Estimates, from a fitted model

# ML-estimated energy gap [eV]; ML-estimated formation enthalpy [eV per atom]
ZrCd3Se2Cl6, 2.90 -1.42
NiS1.68Se0.32, 0.36 -0.42
ordered Mg0.2Zn1.8Al0.8In1.2S5, 3.24 -1.03
NaInS1.32Se0.68 [#166], 2.64 -1.05
Rb2NaBiI6, 1.81 -1.09
TlSbS3, 1.66 -0.27
Cs0.14Rb0.86SnI3, 1.57 -0.98
Ca2SrCrS6, 1.37 -1.63
IrPb2N4, 0.78 0.42
YTi0.02Mn0.98O3, 1.33 -3.04
AsPS4 [#12], 2.49 -0.22
K2NbAgO4 [#70], 3.60 -2.05
Y0.6Dy0.4VO4, 3.62 -3.18
Ho2ZrS5, 1.54 -2.13
K2PdSe8, 1.50 -0.51
Ga2GeSe3, 1.78 -0.66
Si10H8Cl2O3, 2.54 -0.55
La2V2ClO9, 3.38 -2.91
Yb1.9Tm0.1O3, 4.93 -3.77
LuTeCl, 2.24 -1.91
Cs2In6Ge2.55Si0.45Te14, 1.25 -0.45
Ca2Sb2Se3O2, 1.43 -1.61
Cs2Ge3(AsS5)2, 2.64 -0.63
PbS0.9O0.1F, 2.18 -1.40
GaAs0.4Sb0.6 [#216], 0.70 -0.29
K0.01Cs3.99HgSe4HO0.5, 1.77 -0.97
Ba3ZrS5, 2.20 -2.26
CoS3Y, 0.76 -1.40
Ba6Y3Ga7Te21, 1.01 -1.21
Ca3Ge6(PO6)2, 3.22 -2.12
KSn0.95Pb0.05AsS5, 2.12 -0.58
Na3LuGe2O7, 4.82 -2.42